Output of a DFT surrogate

Pd(111)/tetragonal zirconia-type HfO2(001) was studied in ML-r²SCAN+rVV10 with HSE06 band edges, where its Schottky barrier height for electrons equals 2.37 eV.
Within an ML model of a dielectric-dependent hybrid with spin–orbit coupling, the interface of CaZr0.25Ti0.75O3 with La0.5Y0.5Al0.25Lu0.75O3, strained to NdGaO3 (001) (remark: this method failed a lab check) is found to have a valence band lineup (first layer measured from the second layer) of -0.69 eV.
trigonal RaSr2P2 [P-3m1] was studied in ML-DFT-r2SCAN (remark: without LO-TO splitting), where its highest phonon wavenumber at q = 0 (without LO–TO splitting) equals 219 cm-1.
Within ML-DFT-r2SCAN, trigonal lanthanum(III) fluoride [P-3m1] is found to have a G of 41.5 GPa.
Within ML-r²SCAN+rVV10, triclinic C24H32Si2N8O2Pt [P-1] is found to have a me* of 7.7 m0.
Within ML-DFT-r2SCAN, Zr3Ir on AlN(10-10) is found to have an interfacial energy of 1.25 J m-2.
the (11-23) hexagonal SrSc12S19 surface [P63/mmc] was studied in ML-r²SCAN+rVV10, where its surface energy γ equals 0.88 J m-2.
Zr3Co on 6H-SiC(0001) was studied in ML-r²SCAN with HSE06 band edges (remark: this method failed a lab check), where its Schottky barrier height for electrons equals 0.71 eV.
Within ML-DFT-r2SCAN, FeCo2Ga4 [P1] is found to have a plasma energy of 1.43 eV.
An isolated Ta solute atom in tetragonal scandium [I41/amd] was studied in ML-DFT-r2SCAN, where its enthalpy of solution from the pure element equals 0.79 eV.
Pd(100)/monolayer arsenene was studied in ML-r²SCAN+rVV10 with HSE06 band edges (remark: this method failed a lab check), where its Schottky barrier height for electrons equals 0.98 eV.
Within ML-r²SCAN+rVV10 with HSE06 band edges, Ni on Cu's site in Cu2MgGeTe4 [I-42m] (in the growth that favours it most) (remark: further charges may be stable) is found to have a defect formation enthalpy with the Fermi energy at midgap of 0.87 eV.
Within ML-DFT-r2SCAN, monoclinic Ca2OSe [C2/m] (remark: without LO-TO splitting) is found to have a highest phonon wavenumber at q = 0 (without LO–TO splitting) of 434 cm-1.
Within ML-DFT-r2SCAN, the (0001) rhombohedral YAgS2 surface [R-3m] is found to have an IP of 5.18 eV.
S_W in trigonal W2Se3S [P3m1] was studied in ML-r²SCAN+rVV10 with HSE06 band edges (remark: further charges may be stable), where its (0/1−) thermodynamic transition level above the valence band edge equals 0.88 eV.
Within ML-DFT-r2SCAN, an isolated Sn solute atom in fcc copper is found to have an enthalpy of solution from the pure element of 0.53 eV.
Within ML-HSE06 with spin–orbit coupling, the interface of ZnCdTe (Zn fraction 0.875) with Zn0.375Cd0.0625Mg0.5625Se0.8125Te0.1875, strained to ZnTe (110) (remark: this method failed a lab check) is found to have a valence band lineup (first layer measured from the second layer) of 0.95 eV.
Within ML-r²SCAN+rVV10 with HSE06 band edges, monolayer SnSe2 on VS2 (remark: this method failed a lab check) is found to have a Schottky barrier height for electrons of 0.50 eV.
Within ML-r²SCAN+rVV10, HfSiS/monolayer SnS is found to have a rigid work of separation of 0.35 J m-2.
Within ML-RPBE, the (111) cubic AuAl3 surface [Pm-3m] is found to have an E_ads(N) from RPBE of -0.89 eV.
Within ML-r²SCAN+rVV10, the AgVP2S6 bilayer (remark: this method failed a lab check) is found to have a work of adhesion of 0.250 J m-2.
Within ML-r²SCAN+rVV10, orthorhombic rubidium trifluorocadmate [Pnma] (remark: without LO-TO splitting) is found to have a highest phonon wavenumber at q = 0 (without LO–TO splitting) of 462 cm-1.
tetragonal Sr6Sn4Ge12Pd4Pt9 [P-4m2] was studied in ML-DFT-r2SCAN, where its G equals 28.7 GPa.
Within ML-r²SCAN+rVV10, rhombohedral Cd3Ga2Se6 [R3] is found to have a ΔHf of -0.70 eV atom⁻¹.